Estimates from a network trained on simulations for known or invented materials:

crystal & space group & system & method & remark & result \\
\hline
solid solution of sulfur in ruthenium at a temperature of 750 K & - & - & ML-DFT (r2SCAN) & - & free energy change per solute atom on segregation from the bulk to grain boundaries -1.6 eV \\
Mn6AlP & Pm-3 & - & ML-DFT (r2SCAN) & - & formation energy -0.2 eV/atom \\
Ba5Sn3As2P6 & Amm2 & - & ML-HSEsol & - & static dielectric constant 15 \\
Ti6Al7Cu2Ni9 & Cmmm & neutral Ti vacancy, Ti-rich & ML-DFT (r2SCAN) & - & formation energy 1.4 eV \\
Au(001) on S-ended Ti2SC(0001) (211 MAX structure) & - & - & ML-r²SCAN+rVV10 & this method failed a lab check & work of interfacial separation per unit area 1.4 J m⁻² \\
junction between GaSb0.625As0.375 and Al0.1875In0.8125P, strained to InP (001) & - & - & ML-HSE06 with spin–orbit coupling & this method failed a lab check & ΔEc (In0.8125Al0.1875P relative to GaAs0.375Sb0.625) 0.0 eV \\
Si3N4(10-10) [P63/m] on top of GaSe(0001) [P-6m2] & - & - & ML-r²SCAN+rVV10 & this method failed a lab check & interface separation energy 0.4 J m⁻² \\
junction between SrZrO3 and BaGe0.75Sn0.25O3, strained to La0.5Bi0.5Al0.75Sc0.25O3 (001) & - & - & an ML model of a dielectric-dependent hybrid with spin–orbit coupling & this method failed a lab check & ΔEv (SrZrO3 relative to BaSn0.25Ge0.75O3) -0.4 eV \\
amorphous As11Si27Se50Te12 & - & - & ML-r²SCAN+rVV10 & a learned potential made the glass & energy of formation -0.2 eV/atom \\
Rb3AgBe2F8 & P-3m1 & - & ML-DFT (r2SCAN) & - & predicted Eg 4.4 eV \\
Ca8PbSn3O16 & P2/m & interstitial O, in the growth that favours it most & ML-r²SCAN with HSE06 band edges & further charges may be stable & ΔHf (EF = E_VBM + Eg/2) 2.1 eV \\
LuBiS3 & R3c & - & ML-DFT (r2SCAN) & - & predicted Eg 2.2 eV \\
HfB2 in contact with β-Ga2O3(001) & - & - & ML-r²SCAN with HSE06 band edges & this method failed a lab check & n-type Schottky barrier height 0.1 eV \\
Ta3In3BSb9Ru3 & Pm-3m & neutral Sb vacancy, Sb-rich & ML-DFT (r2SCAN) & - & formation energy 1.7 eV \\
Nb & - & Al at infinite dilution & ML-DFT (r2SCAN) & - & heat of solution with respect to the pure elemental solute -0.7 eV \\
amorphous P83Na17 oxide & - & - & ML-r²SCAN+rVV10 & a learned potential made the glass & density 2.6 g/cc \\